Wherever a method is named below, the value is a machine-learned estimate of what it would give, not a calculation or measurement. Some random noise has been added.

The entry for a defect pair in zinc-blende AlAs with substitutional F on the As site next to substitutional P on the Al site (remark: all defects neutral) records the surrogate HSE06 pair binding energy as 1.89 eV.
Using surrogate HSE06, we find that the neutral binding energy (referenced to the two isolated neutral defects, positive if pairing is favoured) for a complex of one Mg atom in place of a host Ge atom and Br at a site normally held by O at nearest-neighbour separation in GeO2 (P42/mnm) is about 4.2 eV.
Within the surrogate HSE06 approximation, the neutral-pair binding energy for an extra F atom between lattice sites paired with one Nb atom in place of a host Al atom at nearest-neighbour distance in α-Al2O3 takes the value about 7.12 eV.
In the case of the nearest-neighbour configuration of Ti at an interstitial site and one Ga atom in place of a host Ca atom in CaF2 (remark: all defects neutral), the defect-defect binding energy from surrogate HSE06 is about 1.4 eV.
Going by surrogate HSE06, the complex binding energy (sum of the two neutral formation energies minus that of the neutral pair) for a single Sb atom replacing O and a vacancy on the O sublattice in adjacent positions in the GeO2 (P42/mnm) lattice should be about 1.4 eV.
Result for In on the B sublattice immediately neighbouring a vacant As site in BAs (remark: all defects neutral), surrogate HSE06 level, defect-defect binding energy: 3.63 eV.
If you need the pairing energy (isolated neutral defects minus neutral pair, positive if bound) for Hf0.5Zr0.5O2 in hafnia's polar orthorhombic form, with Hf and Zr in alternate (001) planes containing interstitial Zr and Na at a site normally held by Zr as nearest neighbours, surrogate HSE06 gives about 9.7 eV.
Next is the N-on-O substitution in the first coordination shell of the S-on-O substitution in monoclinic HfO2, where surrogate HSE06 puts the binding energy (energy released when two neutral defects form a neutral pair) at -0.11 eV.
Method: surrogate HSE06; property: pair dissociation energy (energy needed to split the neutral pair into isolated neutral defects); structure: the B interstitial next to the O interstitial in zircon, ZrSiO4; value: 5.5 eV.
The surrogate HSE06 result for the pair binding energy of an interstitial H atom adjacent to H on the Se sublattice in ZnSe (F-43m) (remark: all defects neutral) is 3.08 eV.
Applied to a single Mo adatom and an adsorbed Zn atom side by side in monolayer MoTe2 (remark: all defects neutral), surrogate HSE06 gives the defect-defect binding energy as 1.02 eV.
Surrogate HSE06 puts the binding energy (cost of moving the two defects far apart, all species neutral) for a complex of an interstitial O atom and the Hf_Zn substitutional defect at nearest-neighbour separation in wurtzite ZnO at 3.2 eV.
What does surrogate HSE06 give for the association energy (energy released on pairing, with all species neutral) of rutile TiO2 with the Mn_Ti substitutional defect sitting right next to a single Cr atom replacing Ti? 0.83 eV.
